# ML estimates for materials that may not exist (not calculations)

Task: estimate the ML-r2SCAN+rVV10 result for zinc-blende AlSb (110) with a cubic Ge (100) overlayer (remark: this method failed a lab check).
Answer: work of separation 1.25 J/m^2

Q: What does ML-r2SCAN+rVV10 give for F-43m AlSb(110) on P21/c TaON(100) (remark: this method failed a lab check)?
A: The work of separation is 1.01 J/m^2.

Task: estimate the ML-r2SCAN+rVV10 result for cubic GaP (111)A with a hexagonal WC (11-20) overlayer, coincidence cell 2 (remark: this method failed a lab check).
Answer: work of separation 2.86 J/m^2

Task: estimate the ML-r2SCAN+rVV10 result for rhombohedral MgPSe3 (0001) with a tetragonal SnO2 (100) overlayer (remark: this method failed a lab check).
Answer: work of separation 0.26 J/m^2

Q: What does ML-r2SCAN+rVV10 give for orthorhombic Ba2ZnSb2 (010) with an antifluorite Na2O (111) overlayer (remark: this method failed a lab check)?
A: The work of separation is 0.44 J/m^2.

Task: estimate the ML-r2SCAN+rVV10 result for Pm-3m Fe4N(111) on P6/mmm HfB2(0001) (remark: this method failed a lab check).
Answer: work of separation 5.54 J/m^2

Q: What does ML-r2SCAN+rVV10 give for cubic Dy2O3 (110) with an orthorhombic Sr3As4 (110) overlayer (remark: this method failed a lab check)?
A: The work of separation is 0.90 J/m^2.

Task: estimate the ML-r2SCAN+rVV10 result for hexagonal AlN (10-10) with a rock-salt LiF (100) overlayer (remark: this method failed a lab check).
Answer: work of separation 1.00 J/m^2

Task: estimate the ML-r2SCAN+rVV10 result for rhombohedral AgScO2 (01-12) with a cubic YbHg (100) overlayer (remark: this method failed a lab check).
Answer: work of separation 2.42 J/m^2

Task: estimate the ML-r2SCAN+rVV10 result for P4/mbm Hf3Ge2(110) on Pnnm CaBr2(100) (remark: this method failed a lab check).
Answer: work of separation 0.95 J/m^2

Task: estimate the ML-r2SCAN+rVV10 result for hexagonal Ta3AlC2 (0001) with a cubic SrF2 (110) overlayer (remark: this method failed a lab check).
Answer: work of separation 1.09 J/m^2

Q: What does ML-r2SCAN+rVV10 give for tetragonal Cu2HgGeS4 (110) with an orthorhombic GeSe (001) overlayer (remark: this method failed a lab check)?
A: The work of separation is 0.47 J/m^2.

Q: What does ML-r2SCAN+rVV10 give for Fddd TiGe2(111) on P213 RuSi(100) (remark: this method failed a lab check)?
A: The work of separation is 2.76 J/m^2.

Task: estimate the ML-r2SCAN+rVV10 result for rhombohedral MgPSe3 (0001) with a cubic V3Si (100) overlayer (remark: this method failed a lab check).
Answer: work of separation 2.57 J/m^2

Task: estimate the ML-r2SCAN+rVV10 result for benitoite-type BaTiSi3O9 (0001) with a rhombohedral Ni3C (01-12) overlayer (remark: this method failed a lab check).
Answer: work of separation 2.08 J/m^2

Q: What does ML-r2SCAN+rVV10 give for cubic ScPdSb (110) with a rhombohedral RbSmO2 (10-14) overlayer (remark: this method failed a lab check)?
A: The work of separation is 0.88 J/m^2.

Q: What does ML-r2SCAN+rVV10 give for α-ThSiO4 (100) with an orthorhombic Ca3GeO (110) overlayer (remark: this method failed a lab check)?
A: The work of separation is 1.32 J/m^2.

Q: What does ML-r2SCAN+rVV10 give for L10 MnPt (110) with a rhombohedral PrAlO3 (11-20) overlayer, coincidence cell 2 (remark: this method failed a lab check)?
A: The work of separation is 1.76 J/m^2.

Task: estimate the ML-r2SCAN+rVV10 result for L21 Co2FeAl (110) with a trigonal CaI2 (0001) overlayer (remark: this method failed a lab check).
Answer: work of separation 0.39 J/m^2

Q: What does ML-r2SCAN+rVV10 give for P-3m1 SrMg2Bi2(0001) on Pmc21 AlGaN2(010) [wurtzite (10-10)], fit 4 (remark: this method failed a lab check)?
A: The work of separation is 1.42 J/m^2.

Task: estimate the ML-r2SCAN+rVV10 result for cubic CdSe (110) with a cubic RuAl (100) overlayer (remark: this method failed a lab check).
Answer: work of separation 2.56 J/m^2

Q: What does ML-r2SCAN+rVV10 give for tetragonal Ba2SnO4 (001) with a cubic PtP2 (110) overlayer (remark: this method failed a lab check)?
A: The work of separation is 0.82 J/m^2.

Task: estimate the ML-r2SCAN+rVV10 result for L12 CuAu3 (100) with a bcc Li (100) overlayer (remark: this method failed a lab check).
Answer: work of separation 2.71 J/m^2

Q: What does ML-r2SCAN+rVV10 give for monoclinic Ba2ZnO3 (010) with a cubic VN (100) overlayer (remark: this method failed a lab check)?
A: The work of separation is 0.49 J/m^2.